A fitted model's guesses for materials that may not exist (not simulated directly):

Calculations on Fr2BaLi4V2O24 (space group R-3m) with ML-r²SCAN yield a predicted energy band gap of 1.07 eV.
With ML-r²SCAN, we obtain for Ba6Y4ZnSn12Ru3Au5 (space group Cm) a predicted energy band gap of 0.00 eV.